# Properties predicted by machine learning for possibly hypothetical materials

With ML-HSE, we obtain for rhombohedral TlKB2Br8 [R-3, #148] a predicted electronic band gap of 5.42 eV.
With ML-HSE06+SOC, we obtain for the GaSb0.875As0.125–MgSe0.8125S0.1875 heterointerface on Zn0.25Cd0.75Se(001) (remark: this method failed a lab check) an E_v(GaAs0.125Sb0.875) - E_v(MgS0.1875Se0.8125) of 2.43 eV.
Calculations on the (10-2) surface of monoclinic OsSb2O7 [Cc, #9] with ML-r²SCAN yield a work function φ of 6.12 eV.
With ML-r2SCAN+U, we obtain for orthorhombic calcium selenite (CaSeO3) [Pnma, #62] a direction-averaged coefficient of linear thermal expansion (CLTE) at 300 K of 14.8 10⁻⁶/K.
Calculations on orthorhombic Mo2Bi2O9 [Pbcn, #60] with ML-r²SCAN yield a r2SCAN high-frequency relative permittivity of 5.58.
Calculations on amorphous Hf68Al32 oxynitride with 72% N with ML-r2SCAN+rVV10 (remark: a learned potential made the glass) yield a Young modulus of 175 GPa.
Calculations on monoclinic Ba26H30F4O9 [C2, #5] with ML-r2SCAN+rVV10 yield a hole effective mass of 2.86 mₑ.
With ML-r2SCAN+rVV10 with HSE06 band edges, we obtain for a H_i center in rhombohedral ordered GeTe0.5Se0.5 [R3m, #160] (in the growth that favours it most) (remark: further charges may be stable) a defect formation energy at mid-gap of 0.78 eV.
Calculations on a Cl_O center in ilmenite-type calcium metastannate (in the growth that favours it most) with ML-r2SCAN with HSE06 band edges (remark: further charges may be stable) yield a defect formation energy at mid-gap of 1.11 eV.
Calculations on the (102) surface of monoclinic stannic sulfide (SnS2) [C2/m, #12] with ML-r2SCAN+rVV10 yield an IP of 6.54 eV.
With ML-r2SCAN+rVV10, we obtain for monoclinic Ca2BaTe3 [Pc, #7] a hole effective mass of 0.68 mₑ.
Calculations on the (2-1-11) surface of trigonal NiZn7Mg2Hf2 [P-3, #147] with ML-r²SCAN yield a surface energy σ of 1.35 J/m2.